formula  symmetry  functional  A^U
Ag₂Ni₃PdPr₆  R3m  ML-DFT-r2SCAN  0.4
InS₈Ta₆  P3̄  ML-DFT-r2SCAN  0.4